Surrogate-model predictions

Crystal  Theory  Remark  Work of separation W_sep [J m-2]
LiPb(01-12) (R-3m)/Al(110) (Fm-3m)  surrogate r2SCAN+rVV10  -  1.1
FeAl6(100) (Cmcm)/HoNiSb(110) (F-43m)  surrogate r2SCAN+rVV10  this method failed a lab check: work of separation  2.31
AgMg(110) coating on B-type pentoxide-type Ta2O5(111)  surrogate r2SCAN+rVV10  this method failed a lab check: a work of adhesion's change between two substrates  1.14
Ag(100) (Fm-3m)/NiGe(001) (Pnma)  surrogate r2SCAN+rVV10  -  2.06
Hf5Ge3(10-10) (P63/mcm)/ZrRh3(100) (Pm-3m)  surrogate r2SCAN+rVV10  -  5.33
P21/m ZrS3(001) on F-43m LiZnP(110)  surrogate r2SCAN+rVV10  -  0.36
Co(0001) coating on lithium metasilicate-type Li2SiO3(100)  surrogate r2SCAN+rVV10  this method failed a lab check: a work of adhesion's change between two substrates  0.55
CoSi(100) (P213)/BaSe3(100) (P-421m)  surrogate r2SCAN+rVV10  this method failed a lab check: work of separation  1.18
LaH2(110) (Fm-3m)/HgIn(10-14) (R-3m)  surrogate r2SCAN+rVV10  -  1.48
Ti2AlC(0001) (P63/mmc)/Cu2GeSe3(010) (Cc)  surrogate r2SCAN+rVV10  this method failed a lab check: work of separation  3.45
V(110) coating on wurtzite-type BeO(11−20)  surrogate r2SCAN+rVV10  this method failed a lab check: a work of adhesion's change between two substrates  1.52
ZrO2(001) (P42/nmc)/MgSiN2(010) (Pna21)  surrogate r2SCAN+rVV10  -  3.11